LaPdGa₆ (space group P4/mmm) was studied in ML-r2SCAN+rVV10, where its ΔE_f equals -0.58 eV atom⁻¹.
A germanium-on-nitrogen antisite defect in BaAlGeN₁₁ (space group P1) was studied in ML-r2SCAN with HSE06 band edges (remark: further charges may be stable), where its trap level E_t − E_v (+1/0) equals 1.50 eV.
a PdSn contact to AlN (0001) was studied in ML-r2SCAN with HSE06 band edges (remark: this method failed a lab check), where its n-type barrier height equals 2.56 eV.
An isolated V solute atom in fcc Pd was studied in ML-r2SCAN, where its solution energy relative to the elemental solute equals -1.54 eV.
ZrW₂N₄ (space group P3̄1m) was studied in ML-r2SCAN, where its plasma energy ħω_p equals 1.61 eV.
Within ML-r2SCAN with HSE06's shift, amorphous Si74B9Hf9Lu8 oxide (remark: a learned potential made the glass; this method failed a lab check) is found to have an estimated band gap energy by the Tauc method of 6.53 eV.
the Pb (001)/CaZrO₃ (001) interface was studied in ML-r2SCAN+rVV10 with HSE06 band edges, where its n-type barrier height equals 1.92 eV.
Within ML-r2SCAN+rVV10 with HSE06 band edges, a substitutional chlorine impurity at the sulfur site in Be₅SeS₄ (space group R3m) (Δμ at the growth limit of lowest defect ΔH_f) (remark: further charges may be stable) is found to have a formation energy for E_F in the middle of the band gap of 0.66 eV.
P63/mmc Hf(10-10) on Pna21 ZnSiN2(010) was studied in ML-r2SCAN+rVV10 (remark: this method failed a lab check), where its ideal work of separation equals 3.62 J m-2.
Li₅Mg₂N₃ (space group R3m) was studied in ML-r2SCAN, where its incompressibility equals 82 GPa.
Within ML-HSE06, Sr₄Be₃Sb₃F₅ (space group P2₁) is found to have an electronic contribution to the dielectric constant of 5.55.
the SrHfO₃ (001)/rhombohedral InSe (0001) heterojunction was studied in ML-r2SCAN+rVV10 with HSE06 band edges, where its valence band lineup (SrHfO₃ measured from InSe) equals -1.36 eV.